LaScO3/KTaO3 heterojunction (substrate: GdScO3(001)) by an ML model of a dielectric-dependent hybrid + SOC (remark: this method failed a lab check) => valence-band edge of LaScO3 above that of KTaO3 0.17 eV
Sr3SnSeS3 (Pm-3m) by ML-DFT (r2SCAN) => modulus of elasticity in shear 30.9 GPa
CsBa7Rh12O36(O2) (R3), neutral V_O, O-rich growth conditions by ML-DFT (r2SCAN) => formation energy E_f -0.13 eV
orthorhombic SrCaSn(100) covered by rutile RuO2(101) by ML-r2SCAN+rVV10 (remark: this method failed a lab check) => work of separation per unit area 1.96 J/m²
Si5Ge5Sb6P6Se10 (P3), (0001) face by ML-r2SCAN+rVV10 => surface formation energy 0.12 J/m²
SrLa2Se4 (Fd-3m), Se and La on each other's sites, charge: 0 by ML-r2SCAN+rVV10 => E_f (close antisite pair) 5.61 eV
Ba0.5Ca0.5Sn0.75Ti0.25O3/SrSn0.25Ti0.75O3 heterojunction (substrate: CaZr0.75Hf0.25O3(001)) by an ML model of a dielectric-dependent hybrid + SOC (remark: this method failed a lab check) => conduction-band edge of SrSn0.25Ti0.75O3 above that of Ba0.5Ca0.5Sn0.75Ti0.25O3 -0.72 eV
Mo(110)/SrMoO4(001) interface by ML-r2SCAN+rVV10 with HSE06 band edges => Schottky barrier to the conduction band 0.80 eV
Zr (P63/mmc), V as a dilute alloying solute by ML-DFT (r2SCAN) => solution energy referenced to the solute's elemental chemical potential 0.63 eV
amorphous Sb30Ge18Te29Se23 by ML-DFT (r2SCAN) (remark: a learned potential made the glass) => DC dielectric constant 34.2
Sc-Hf-Fe-Cu compound ScHfFeCu (P4mm) by ML-DFT (r2SCAN) => intraband plasma frequency 4.34 eV
Cr3CoNi6Ir2Rh12 (I41md) by ML-DFT (r2SCAN) => B_0 238 GPa
palladium gallium arsenide (Pd5GaAs) (P4/mmm) by ML-DFT (r2SCAN) => modulus of elasticity in shear 62 GPa
amorphous Ge30Ga48Te22 by an ML model of a learned potential => density (d) 5.01 g cm⁻³
TiPt3 on Si(110), with Bi segregation by ML-r2SCAN with HSE06 band edges (remark: this method failed a lab check) => Schottky barrier to the conduction band 0.52 eV
Ge31NbTe8Se24 (R3m) by ML-r2SCAN and r2SCAN+rVV10 => static dielectric constant κ 39.0